A fitted model's guesses for known or invented materials:

ML-DFT (r2SCAN) run on CuAu-ordered CuAlS2 finished: average linear thermal expansion coefficient at 300 K = 8.0 10⁻⁶/K